Estimates for ideal, clean interfaces

cubic TiRu(110) on top of orthorhombic V₂C(110) by ML-r2SCAN+rVV10 → work of separation 4.55 J m-2
hexagonal NbB₂(0001) on top of tetragonal WO₃(001) by ML-r2SCAN+rVV10 (remark: this method failed a lab check: work of separation) → work of separation 2.4 J m-2
hexagonal YCu₅(0001) on top of orthorhombic NiSi(001) by ML-r2SCAN+rVV10 → work of separation 3.23 J m-2
cubic PtSn₂(111) on top of hexagonal Ti₂AlC(0001) by ML-r2SCAN+rVV10 → work of separation 2.91 J m-2
hexagonal Re(0001) on top of cubic Rh₂P(111) by ML-r2SCAN+rVV10 → work of separation 3.57 J m-2
I-43d Y2C3(110) on P4/mbm V3B2(201) by ML-r2SCAN+rVV10 → work of separation 3.02 J m-2
cubic Al(100) on top of hexagonal SrAg₅(0001) by ML-r2SCAN+rVV10 → work of separation 2.1 J m-2
cubic Au(110) on top of tetragonal AgAlS₂(101) by ML-r2SCAN+rVV10 (remark: this method failed a lab check: work of separation) → work of separation 1.17 J m-2
monoclinic Pt₃Si(110) on top of cubic Pb(110) by ML-r2SCAN+rVV10 → work of separation 2.09 J m-2
Ibam SiSe2(110) on Fm-3m BaO(100) by ML-r2SCAN+rVV10 → work of separation 0.26 J m-2
Pm-3m ScPt(110) on I41md TaP(103) by ML-r2SCAN+rVV10 → work of separation 2.42 J m-2
cubic Pd(111) on top of cubic Y₂C₃(110) by ML-r2SCAN+rVV10 → work of separation 3.36 J m-2
Fd-3m ScNi2(111) on Fm-3m Ag(100) by ML-r2SCAN+rVV10 → work of separation 2.6 J m-2
tetragonal NbP(101) on top of cubic AgBr(110) by ML-r2SCAN+rVV10 (remark: this method failed a lab check: work of separation) → work of separation 1.5 J m-2
tetragonal NbPd₃(112) on top of cubic HfW₂(110) by ML-r2SCAN+rVV10 → work of separation 4.41 J m-2
Cmce Ga(100) on Fd-3m YRh2(111) by ML-r2SCAN+rVV10 → work of separation 3.26 J m-2
P63/mmc CuScO2(10-10) on I-42d CuInTe2(103) by ML-r2SCAN+rVV10 → work of separation 0.71 J m-2
tetragonal CrO₂(100) on top of orthorhombic BaPdS₂(110) by ML-r2SCAN+rVV10 (remark: this method failed a lab check: work of separation) → work of separation 0.94 J m-2
Pnma HfSi(001) on Ama2 Sr2SnS4(010) by ML-r2SCAN+rVV10 (remark: this method failed a lab check: work of separation) → work of separation 1.05 J m-2
orthorhombic W₂C(010) on top of monoclinic ZrS₃(001) by ML-r2SCAN+rVV10 (remark: this method failed a lab check: work of separation) → work of separation 2.13 J m-2
cubic Rh₂P(111) on top of cubic Si(111) by ML-r2SCAN+rVV10 (remark: this method failed a lab check: work of separation) → work of separation 3.01 J m-2
monoclinic TaS₃(101̄) on top of monoclinic PrCuS₂(001) by ML-r2SCAN+rVV10 (remark: this method failed a lab check: work of separation) → work of separation 0.35 J m-2
I-42m V3S(110) on Fm-3m TaN(100) by ML-r2SCAN+rVV10 → work of separation 3.71 J m-2
orthorhombic Ru₅Si₃(100) on top of hexagonal GaN(101̄0) by ML-r2SCAN+rVV10 (remark: this method failed a lab check: work of separation) → work of separation 2.68 J m-2
P63/mmc AuSn(10-11) on R3m InSe(0001) by ML-r2SCAN+rVV10 (remark: this method failed a lab check: work of separation) → work of separation 0.41 J m-2
trigonal Sb₂Te(0001) on top of tetragonal AgYTe₂(101) by ML-r2SCAN+rVV10 (remark: this method failed a lab check: work of separation) → work of separation 0.35 J m-2
cubic BaSnO₃(100) on top of tetragonal AgGaSe₂(101) by ML-r2SCAN+rVV10 → work of separation 0.65 J m-2
Ba(110) in contact with LaGaO₃(120) by ML-r2SCAN+rVV10 (remark: this method failed a lab check: a work of adhesion's change between two substrates) → work of separation 1.59 J m-2
hexagonal LiPd(0001) on top of cubic MgPd(111) by ML-r2SCAN+rVV10 → work of separation 2.45 J m-2
I4/mmm TiAl3(001) on Aem2 Bi2TeO5(100) by ML-r2SCAN+rVV10 (remark: this method failed a lab check: work of separation) → work of separation 2.62 J m-2
orthorhombic ScGe(001) on top of tetragonal In(001) by ML-r2SCAN+rVV10 → work of separation 1.29 J m-2
cubic BaSe(100) on top of tetragonal MgF₂(100) by ML-r2SCAN+rVV10 → work of separation 0.54 J m-2